an ML model of a dielectric-dependent hybrid with spin–orbit coupling gives a SrSn0.75Zr0.25O3/lanthanum scandate heterostructure, coherently strained to (001)-oriented LaAlO3 (remark: this method failed a lab check) a valence band step from LaScO3 to SrZr0.25Sn0.75O3 of -0.76 eV.

ML-RPBE predicts that the (001) face of orthorhombic TlNbV2O8 [Pnma] has a ΔE_OOH* (RPBE) of 4.80 eV.

ML-r²SCAN+rVV10 with HSE06 band edges predicts that potassium iodide (100) (Fm-3m) on titanium dioxide (110) (P4_2/mnm), fit 2 has a valence band step from TiO2 to KI of 1.57 eV.

an ML model of the bands' velocities (r²SCAN, with PBEsol's spin-orbit correction) predicts that triclinic Hf3V3Cr2Te6Se6 [P-1] has a Drude plasma frequency calculated with r2SCAN of 0.78 eV.

an ML model of the study of a defect (r²SCAN, against HSE06's band edges) predicts that a substitutional zirconium impurity at the scandium site (Zr_Sc) in tetragonal Cu2ScGaS4 [I-4] (remark: further charges may be stable) has an E_f(defect) at EF = (EV + EC)/2 for the most favorable chemical potentials of 0.80 eV.

an ML model of a dielectric-dependent hybrid with spin–orbit coupling predicts that a sodium niobate/YIn0.75Sc0.25O3 heterostructure, coherently strained to (001)-oriented NdGaO3 (remark: this method failed a lab check) has a valence band step from YSc0.25In0.75O3 to NaNbO3 of -0.30 eV.

ML-r2SCAN predicts that Sr2Ca2CdO5 [Im-3m] has an effective hole mass of 1.33 m₀.

ML-r²SCAN+rVV10 with HSE06 band edges predicts that silver(111)/sinoite-structured disilicon dinitride oxide (110) has an Ec − EF at the interface of 4.32 eV.

ML-r²SCAN+rVV10 gives monoclinic C14H18BrAsOS [P2_1] an effective hole mass of 9.0 m₀.

ML-r²SCAN+rVV10 predicts that hexagonal Mg4Pt2AlSi [P-6m2] has a modulus of elasticity in shear of 67 GPa.

ML-r2SCAN predicts that the a-HfO2/LaY interface (remark: a learned potential made the glass; this method failed a lab check) has a gate electrode EWF of 3.30 eV.

ML-r2SCAN gives the hafnium monosilicide/gallium antimonide (110) interface a specific interface energy γi of 1.16 J/m².

ML-r²SCAN+U gives the (010) face of monoclinic Y2FeAlO6 [P2_1/c] (from the bulk band edges) an ionization potential (IP) of 6.59 eV.

ML-HSEsol predicts that monoclinic In5As3S3 [Cm] has a predicted electronic band gap of 1.18 eV.

ML-r2SCAN predicts that cubic NbZnGe [F-43m] has a formation energy per atom of -0.02 eV atom⁻¹.

ML-r²SCAN+rVV10 gives aluminum(111)/CrB-structured yttrium monosilicide (010) (remark: this method failed a lab check) a work of separation (WoS) of 1.81 J/m².

ML-DD-RSH-CAM gives a substitutional oxygen impurity at the arsenic site (O_As) in monoclinic Sr2Zn2As3 [C2/m] (remark: further charges may be stable) a (+/0) level relative to the valence band maximum of 0.37 eV.

ML-r2SCAN predicts that orthorhombic Sr3In4Pt [Cmcm] has an electrical resistivity at 300 K of 43.4 micro-ohm cm.

an ML model of a learned potential gives a-SiAlTiOx (Si:Al:Ti = 86:8:6) a ρ of 2.20 g/cm^3.

ML-r²SCAN+rVV10 with HSE06 band edges predicts that P-62m TaN(10-10) on Pnma YCuS2(100) (remark: this method failed a lab check) has an Ec − EF at the interface of 0.96 eV.

ML-DD-RSH-CAM predicts that Li on Zn's site in ZnS [P3m1] (remark: further charges may be stable) has an acceptor ionization energy (0/−) of 0.56 eV.

ML-HSE06 with spin–orbit coupling predicts that an Al0.8125In0.1875As/Al0.4375Ga0.5625As0.375P0.625 heterostructure, coherently strained to (001)-oriented In0.25Ga0.75As (remark: this method failed a lab check) has a valence band step from Al0.4375Ga0.5625As0.375P0.625 to In0.1875Al0.8125As of -0.13 eV.

ML-r²SCAN+rVV10 with HSE06 band edges gives nickel(001)/scheelite-structured barium tungstate (001) an Ec − EF at the interface of 1.96 eV.

ML-r²SCAN with HSE06 band edges predicts that a substitutional nickel impurity at the selenium site (Ni_Se) in tetragonal AuIn5Se8 [P-42m] (remark: further charges may be stable) has a (+/0) level relative to the valence band maximum of 0.52 eV.